Rough figures, taken from calculations and perturbed at random

A Sc–Cl defect pair (Sc$_\text{Si}$–Cl$_\text{C}$) in 4H-SiC in P6$_{3}$mc was studied in approximate hybrid DFT (HSE06), where its binding energy (positive if they attract) (Cl_C(+1) + Sc_Si(-1) → Cl_C–Sc_Si(0)) equals 1.78 eV.